Machine-learning estimates, not calculations

Q: What does estimated HSE06 give for Si on Ge's site next to interstitial C in diamond-cubic Ge (space group Fd-3m)?
A: The equilibrium binding energy at mid-gap is 0.52 eV.

Task: estimate the ML-predicted HSE06 result for Ba in place of one Zr atom paired with Si on the Zr site in m-ZrO2 (remark: shallow levels aren't counted).
Answer: (0/-2) level measured from the valence band maximum 1.89 eV

Q: What does estimated HSE06 give for W on interstitial sites in charge state 0 in GaP (zinc-blende)?
A: The energy barrier for diffusion (excluding formation) is 1.21 eV.

Q: What does ML-HSE06 give for arsenic substituting for oxygen paired with substitutional titanium on the hafnium sublattice in monoclinic HfO2 (space group P21/c)?
A: The E_B (neutral) is 0.8 eV.

Q: What does estimated HSE06 give for the W-on-Al substitution adjacent to In occupying one Al site in theta-Al2O3 (remark: shallow levels aren't counted)?
A: The +3/+2 level below the conduction band minimum is 4.82 eV.

Task: estimate the ML-estimated HSE06 result for the 1NN complex of Ti on the C sublattice with N on the C sublattice in diamond.
Answer: binding energy of the +1 complex 1.88 eV

Q: What does estimated HSE06 give for one Ti atom in place of a host Mo atom as a nearest neighbour of Ge on the Mo sublattice in 2H-MoS2 (space group P63/mmc)?
A: The energy lowering upon pairing, Ge_Mo(0) + Ti_Mo(-1) → Ge_Mo–Ti_Mo(-1) is 0.17 eV.

Q: What does ML-HSE06 give for the 1NN complex of the Fe_Ti substitutional defect with Cu substituting for Ti in tetragonal SrTiO3?
A: The fixed-charge binding energy (q = -4) is -0.21 eV.

Q: What does ML-predicted HSE06 give for the first-neighbour pair formed by the B_La substitutional defect and a single Na atom replacing Al in rhombohedral LaAlO3?
A: The binding energy (positive if they attract) (between neutral defects) is 1.6 eV.

Task: estimate the surrogate HSE06 result for Al occupying one Si site next to a single Au atom replacing Si in silicon (remark: shallow levels aren't counted).
Answer: -1/-2 charge-state transition energy above the VBM 1.09 eV

Q: What does ML-predicted HSE06 give for Be on Si's site next to interstitial Cu in 3C-SiC?
A: The binding energy of the 0 complex is 1.73 eV.

Task: estimate the surrogate HSE06 result for the As_Si-B_Si pair in alpha-quartz SiO2 (space group P3221).
Answer: binding energy with pair and constituents neutral 3.99 eV